We used a machine-learned model to estimate what the named method would give for every value below; these are not calculations or measurements. Some random noise has been added.

For an extra S atom between lattice sites at the Zr₃Si₂ (U3Si2 type)/Ge(110) interface (remark: an idealized interface), ML-predicted DFT (r2SCAN) gives the best-site segregation energy as about -1.7 eV.
Modelling one Sc atom in an interstitial position at the Si(110) face beneath a layer of HfOs (remark: an idealized interface) with ML-predicted DFT (r2SCAN), one finds that the segregation energy (dopant energy at the best interface site minus that inside the semiconductor) is -2.0 eV.
The ML-predicted DFT (r2SCAN) data give the energy of segregation (dopant at the optimal interface site minus dopant in the semiconductor) for an extra Al atom between lattice sites at the interface between YSb and Ge(100) (remark: an idealized interface) as -2.1 eV.
Our ML-predicted DFT (r2SCAN) estimate of the interface segregation energy (referenced to the dopant inside the semiconductor, negative if the best interface site attracts it) for the Pt interstitial at the junction of PtGe₂ and Si(110) (remark: an idealized interface) is -1.8 eV.
[ML-predicted DFT (r2SCAN)] The interfacial segregation energy for one Hf atom in an interstitial position at the buried interface of Zr₅Ge₃-covered Si(100) (remark: an idealized interface) is about -3.39 eV.
For a system consisting of a single S interstitial sitting between the amorphous Si₀.₆Ca₀.₄O₁.₁₆N₀.₂₉ film and the SiGe(100) surface (remark: an idealized interface; a learned potential made the glass), the ML-predicted DFT (r2SCAN) dopant segregation energy is about -0.2 eV.
Here the interfacial segregation energy for the Nb_i defect located at the SiGe(100)/RhO₂ boundary (remark: an idealized interface) is given by ML-predicted DFT (r2SCAN) as about -3.6 eV.
ML-predicted DFT (r2SCAN) bulk-to-interface segregation energy for a substitutional Ga atom at the interface of NbS (relaxed from COD 1539266) on Si(100) (remark: an idealized interface): about -1.58 eV.
For an extra Au atom between lattice sites sitting between the Rh film and the Si(111) surface (remark: an idealized interface), we find the ML-predicted DFT (r2SCAN) segregation energy per atom (most stable interface position minus a position inside the semiconductor) to be -2.5 eV.
Estimated bulk-to-interface transfer energy (dopant energy at the best interface site minus that in the semiconductor) for one Cr atom in an interstitial position at the buried interface of Y₂Au-covered Ge(100) (remark: an idealized interface) (ML-predicted DFT (r2SCAN)): -1.89 eV.
ML-predicted DFT (r2SCAN) | an interstitial Zr atom at the Si(100) face beneath a layer of Pt (remark: an idealized interface) | interfacial dopant segregation energy | -3.31 eV
ML-predicted DFT (r2SCAN) puts the best-site segregation energy (interface minus semiconductor interior) for one Mo atom in an interstitial position placed at the TiSi₂-on-SiGe(110) interface (remark: an idealized interface) at -1.9 eV.
[ML-predicted DFT (r2SCAN)] The minimum segregation energy (interface minus semiconductor interior, at the most favourable site) for the Zn interstitial at the Pt₂Si/Si(110) interface (remark: an idealized interface) is -1.7 eV.
Q: What is the ML-predicted DFT (r2SCAN) interface segregation energy (lowest-energy interface site minus semiconductor bulk site) for substitutional C at the interface of Si(100) with an overlayer of RhSi (remark: an idealized interface)? A: -1.2 eV.
For the bulk-to-interface transfer energy (dopant energy at the best interface site minus that in the semiconductor) of one Ga atom in place of a host Ge atom at an interface site in the LaZn₅ (relaxed from COD 2233312)/Ge(100) stack (remark: an idealized interface), ML-predicted DFT (r2SCAN) yields -0.6 eV.
System: the Al_Si substitutional defect at the junction of Cr₃Si and Si(100) (remark: an idealized interface); functional: ML-predicted DFT (r2SCAN); dopant segregation energy (positive if the dopant prefers the semiconductor interior to every interface site): -1.42 eV.
